Estimates, from a fitted model

# ML-estimated lattice parameter c [angstroms]; ML-estimated Debye temperature θ_D [K]; ML-estimated modulus of rigidity [GPa]
scandium oxide ScO4 [I4/m] is 5.9 492 38.1
sodium titanium manganese antimonide Na2Ti2MnSb2 [I4/mmm] is 10.2 223 23.9
PdW0.99Mo0.01O4 [I41/a] is 7.6 296 37.8
Bi0.21Tm0.79PO4 [I4_1/amd] is 8.8 428 55
intermetallic Mo5PdMg2 [I4/mcm] is 6.6 365 72
Cu2ZnGe0.68Si0.32Se4 [I-42m] is 11.4 269 28.7
TbI [P63/mmc] is 9.2 175 20.5
CaW0.24Mo0.76O4 [I41/a] is 12.1 381 37.3